Crystal  Method  Remark  Result
rhombohedral RbLaSe2 (0001) on cubic CoCr2O4 (100)  ML-r2SCAN+rVV10 with HSE06 band edges  -  valence band discontinuity ΔEv (positive if higher in RbLaSe2) 1.9 eV
cubic BaTe (100) on rhombohedral RbHoO2 (10-14)  ML-r2SCAN+rVV10 with HSE06 band edges  4f levels left out  valence band discontinuity ΔEv (positive if higher in BaTe) 1.4 eV
orthorhombic Ba2ZnBi2 (010) on rhombohedral MgB9N (10-11)  ML-r2SCAN+rVV10 with HSE06 band edges  -  valence band discontinuity ΔEv (positive if higher in Ba2ZnBi2) 1.1 eV
rhombohedral BaGeF6 (01-12) on tetragonal KAlF4 (001)  ML-r2SCAN+rVV10 with HSE06 band edges  -  valence band discontinuity ΔEv (positive if higher in BaGeF6) -2.2 eV
hexagonal LiO (10-12) on orthorhombic CaPtO3 (001)  ML-r2SCAN+rVV10 with HSE06 band edges  -  valence band discontinuity ΔEv (positive if higher in LiO) -0.4 eV
cubic KHgF3 (110) on cubic SrTiO3 (110)  ML-r2SCAN+rVV10 with HSE06 band edges  -  valence band discontinuity ΔEv (positive if higher in KHgF3) -0.6 eV
rhombohedral KBrO3 (11-20) on tetragonal ZnSnAs2 (100)  ML-r2SCAN+rVV10 with HSE06 band edges  -  valence band discontinuity ΔEv (positive if higher in KBrO3) -3.3 eV
cubic ErAuSn (110) on cubic ScNiSb (110)  ML-r2SCAN+rVV10 with HSE06 band edges  4f levels left out  valence band discontinuity ΔEv (positive if higher in ErAuSn) 0.3 eV
hexagonal MgMoN2 (10-12) on cubic RuSi (110)  ML-r2SCAN+rVV10 with HSE06 band edges  -  valence band discontinuity ΔEv (positive if higher in MgMoN2) -0.1 eV
tetragonal BiOI (001) on tetragonal ZnSnAs2 (101)  ML-r2SCAN+rVV10 with HSE06 band edges  -  valence band discontinuity ΔEv (positive if higher in BiOI) -2.1 eV
orthorhombic ZnSiN2 (010) on rhombohedral RbHoS2 (11-20), lattice match 2  ML-r2SCAN+rVV10 with HSE06 band edges  4f levels left out  valence band discontinuity ΔEv (positive if higher in ZnSiN2) -0.6 eV
P63mc CdS(10-10) on Fd-3m Ge(111), fit 2  ML-r2SCAN+rVV10 with HSE06 band edges  -  valence band discontinuity ΔEv (positive if higher in CdS) -1.8 eV
orthorhombic LaFeO3 (100) on cubic ZnS (110)  ML-r2SCAN+rVV10 with HSE06 band edges  -  valence band discontinuity ΔEv (positive if higher in LaFeO3) -1.2 eV
monoclinic HfS3 (001) on tetragonal TeO2 (101)  ML-r2SCAN+rVV10 with HSE06 band edges  -  valence band discontinuity ΔEv (positive if higher in HfS3) 0.2 eV
orthorhombic CaSO4 (100) on trigonal InSiTe3 (0001)  ML-r2SCAN+rVV10 with HSE06 band edges  -  valence band discontinuity ΔEv (positive if higher in CaSO4) -3.4 eV
trigonal SrMg2Sb2 (10-11) on cubic Si (111), lattice match 3  ML-r2SCAN+rVV10 with HSE06 band edges  -  valence band discontinuity ΔEv (positive if higher in SrMg2Sb2) -0.1 eV
monoclinic MgWO4 (010) on cubic KZnF3 (110)  ML-r2SCAN+rVV10 with HSE06 band edges  -  valence band discontinuity ΔEv (positive if higher in MgWO4) 1.0 eV
tetragonal Pb2ZrTiO6 (100) [perovskite (110)] on hexagonal BaAl2O4 (0001)  ML-r2SCAN+rVV10 with HSE06 band edges  -  valence band discontinuity ΔEv (positive if higher in Pb2ZrTiO6) 1.5 eV
tetragonal ZrO2 (001) on orthorhombic Sr2SnS4 (100)  ML-r2SCAN+rVV10 with HSE06 band edges  -  valence band discontinuity ΔEv (positive if higher in ZrO2) -1.9 eV
F-43m InP(111)B on Fm-3m CsH(100), fit 3  ML-r2SCAN+rVV10 with HSE06 band edges  -  valence band discontinuity ΔEv (positive if higher in InP) 1.3 eV
tetragonal Cu2HgSiTe4 (001) on cubic KCl (100)  ML-r2SCAN+rVV10 with HSE06 band edges  -  valence band discontinuity ΔEv (positive if higher in Cu2HgSiTe4) 3.3 eV
tetragonal CuAlTe2 (110) on orthorhombic Ag2SO4 (001)  ML-r2SCAN+rVV10 with HSE06 band edges  -  valence band discontinuity ΔEv (positive if higher in CuAlTe2) 2.0 eV
monoclinic Cu2GeSe3 (010) on cubic NaF (100)  ML-r2SCAN+rVV10 with HSE06 band edges  -  valence band discontinuity ΔEv (positive if higher in Cu2GeSe3) 4.4 eV
cubic K2Se (110) on trigonal GeO2 (10-10)  ML-r2SCAN+rVV10 with HSE06 band edges  -  valence band discontinuity ΔEv (positive if higher in K2Se) 3.0 eV
tetragonal ZnCN2 (100) on orthorhombic Sr2Sn (001)  ML-r2SCAN+rVV10 with HSE06 band edges  -  valence band discontinuity ΔEv (positive if higher in ZnCN2) -3.3 eV
cubic ZnTe (110) on trigonal ZrSe2 (0001)  ML-r2SCAN+rVV10 with HSE06 band edges  -  valence band discontinuity ΔEv (positive if higher in ZnTe) 0.4 eV
hexagonal BN (0001) on cubic Rb2TeCl6 (110)  ML-r2SCAN+rVV10 with HSE06 band edges  -  valence band discontinuity ΔEv (positive if higher in BN) 0.4 eV
monoclinic MgV2O6 (001) on tetragonal SnO2 (110)  ML-r2SCAN+rVV10 with HSE06 band edges  -  valence band discontinuity ΔEv (positive if higher in MgV2O6) 0.2 eV
F-43m LiAlSi(110) on R-3c LaAlO3(10-14)  ML-r2SCAN+rVV10 with HSE06 band edges  -  valence band discontinuity ΔEv (positive if higher in LiAlSi) 4.4 eV
monoclinic ZrS3 (001) on trigonal Ag2BaS2 (0001)  ML-r2SCAN+rVV10 with HSE06 band edges  -  valence band discontinuity ΔEv (positive if higher in ZrS3) -1.3 eV
rhombohedral YOF (0001) on trigonal SiO2 (10-10)  ML-r2SCAN+rVV10 with HSE06 band edges  -  valence band discontinuity ΔEv (positive if higher in YOF) 1.2 eV
tetragonal CaHI (001) on cubic SnF3 (100)  ML-r2SCAN+rVV10 with HSE06 band edges  -  valence band discontinuity ΔEv (positive if higher in CaHI) 1.5 eV